Values estimated by a neural network (not calculations):

ML-r2SCAN meta-GGA run on Al2Mo5Nb (P-4m2, tetragonal) finished: bulk elastic modulus = 222 GPa
ML-r2SCAN meta-GGA run on V3Hf6Ge4 (I4_1/a, tetragonal) finished: bulk elastic modulus = 139 GPa